ML estimates for known or invented materials (not calculations):

ML-r2SCAN+U run on Cu2MnTi2O8 (Pmn21) finished: bulk modulus = 153 GPa
ML-r2SCAN+rVV10 run on Rb2BaAg4 (R-3m) finished: estimated electronic band gap = 0.00 eV